Estimates, from a fitted model

Columns: ML-estimated thermal conductivity [W/(m K)]; ML-estimated hardness H [GPa]; ML-estimated melting point [K]
Cu₀.₄₆₅Ga₀.₄₃Ge₀.₅₅₃₇Al₀.₀₁₁₃S₂ is 2.32, 4.38, 1164
Mg₂Ge₀.₃Si₀.₇ is 3.99, 5.4, 1347
Mn₃Ge₂Te₆ is 1.60, 1.61, 958
KSrHfF₇ is 1.31, 2.41, 1175
Ba₃Ag₂Ge₂Se₈ is 0.486, 1.97, 1225
CoC is 14.6, 14.0, 1585
NbCrAs is 6.2, 7.6, 1884
cubic Zr₀.₈Y₀.₂O₁.₉₂₆ [Fm3̄m, No. 225] is 1.93, 15.0, 2455
YBaTm₂AlO₇ is 1.84, 9.9, 2185
K₅SmF₈ is 1.74, 0.83, 1159
cubic La₀.₁Eu₀.₉O₀.₉₆ [Fm3̄m, No. 225] is 2.07, 5.7, 2304
AuC₅S₄Br₄ is 1.55, 1.29, 482
LaScPbO4 is 1.74, 5.5, 1889
SrSbF₇ is 1.55, 1.68, 870
Rb₉Ti₃BiO₁₂ is 0.79, 2.08, 1223
Ca₃.₅₅La₀.₄₅Bi₃ is 0.96, 1.80, 1602